Predictions of a model fitted to DFT for materials that may not exist:

## F6HfMg (Fm-3m, no. 225)
ML-HSE results
electronic polarisability: 7 Å³ per formula unit

## GaLi4N3Ra (P312, no. 149)
ML-r²SCAN results
electronic polarisability: 16 Å³ per formula unit

## B2CaO6Si (R-3, no. 148)
ML-r²SCAN results
electronic polarisability: 9 Å³ per formula unit

## Y2Te2S (Cmcm)
ML-r²SCAN results
electronic polarisability: 25 Å³ per formula unit

## LaO3Sc (P63/mmc, no. 194)
ML-r²SCAN results
electronic polarisability: 9 Å³ per formula unit

## B2CdFNaO6Zn2 (P-31c, no. 163)
ML-HSE results
electronic polarisability: 13 Å³ per formula unit

## BeCs2GeS4 (P-3m1, no. 164)
ML-r²SCAN results
electronic polarisability: 26 Å³ per formula unit

## PtSe3 (P-421m)
ML-r²SCAN and r²SCAN+rVV10 results
electronic polarisability: 17 Å³ per formula unit

## V5Cu9Te6OsS6N6 (Cmm2)
ML-r²SCAN results
electronic polarisability: 61 Å³ per formula unit

## BiO6SbSn (P-31c, no. 163)
ML-HSE results
electronic polarisability: 15 Å³ per formula unit

## C5H7N9 (Pc, no. 7)
ML-r²SCAN results
electronic polarisability: 19 Å³ per formula unit

## Al4Na2O7 (R3, no. 146)
ML-r²SCAN results
electronic polarisability: 13 Å³ per formula unit

## Mg2O4Pb (Pbam, no. 55)
ML-r²SCAN results
electronic polarisability: 10 Å³ per formula unit

## AgScSeTe (I212121, no. 24)
ML-HSE results
electronic polarisability: 18 Å³ per formula unit

## Br6Cl6Nb2Ta (P21, no. 4)
ML-r²SCAN and r²SCAN+rVV10 results
electronic polarisability: 54 Å³ per formula unit

## LiGaAs2O7 (C2)
ML-HSE results
electronic polarisability: 12 Å³ per formula unit

## AgCuAl2N4 (P-6m2)
ML-HSE results
electronic polarisability: 13 Å³ per formula unit

## Ag2Al2Se3Te (C2, no. 5)
ML-r²SCAN and r²SCAN+rVV10 results
electronic polarisability: 32 Å³ per formula unit

## AlBa2NbO6 (P63mc, no. 186)
ML-HSE results
electronic polarisability: 16 Å³ per formula unit

## Na7LiCo2F14 (P1)
ML-r²SCAN+U and HSE06 results
electronic polarisability: 18 Å³ per formula unit

## Ca3Ga7NP8 (P-1, no. 2)
ML-HSE results
electronic polarisability: 62 Å³ per formula unit

## Er(OH)2F (P21/m)
ML-HSE results
electronic polarisability: 4.9 Å³ per formula unit

## SbAsP (P21)
ML-HSE results
electronic polarisability: 14 Å³ per formula unit

## Cl2CuScTe (Cmcm, no. 63)
ML-HSE results
electronic polarisability: 18 Å³ per formula unit